ML-DFT (r2SCAN) gives CoNb6Ni (Pm-3) a bulk modulus of 187 GPa.
ML-DFT (r2SCAN) predicts that Ni4Sb3Te2 (P-6m2) has a predicted band gap of 0.0 eV.